Estimates, from a fitted model

For each compound: ML-estimated elastic stiffness c_44 [GPa]; ML-estimated elastic modulus [GPa]; ML-estimated thermal conductivity [W/(cm K)]; ML-estimated bulk modulus K [GPa]
Ni0.99Mg0.01CO3: 65, 182, 0.072, 134
LaGe6: 36.3, 101, 0.179, 73
CdTe0.98Se0.02 (No. 216): 20.2, 37.9, 0.0376, 41.5
La2Ni1.67Cd0.9Pd0.1: 27.7, 60, 0.099, 58
CsFe2Cl7: 6.2, 21.6, 0.0121, 16.4
Li3ScGeF10: 35.0, 78, 0.0245, 60
Rb2TiZn2Br10: 5.2, 15.0, 0.0053, 11.5
Sc2MnO4: 85, 174, 0.073, 172